Zr2Pd on an InP(110) substrate by ML-r²SCAN → interface energy -0.9 J/m²
TiPdGe on Si(001), with segregated Ir by ML-r²SCAN → interface energy 0.3 J/m²
TaPd3 on a ZnSe(110) substrate by ML-r²SCAN → interface energy 1.0 J/m²
V3Si on a 4H-SiC(000-1) substrate by ML-r²SCAN → interface energy 2.0 J/m²
LuB2 on an InAlP2(001) substrate by ML-r²SCAN → interface energy 0.5 J/m²
WNi4 on an α-Ga2O3(0001) substrate by ML-r²SCAN → interface energy 2.1 J/m²
Os on a β-Ga2O3(001) substrate by ML-r²SCAN → interface energy 3.4 J/m²
Ni3Ge on a N-terminated diamond(001) substrate by ML-r²SCAN → interface energy 3.6 J/m²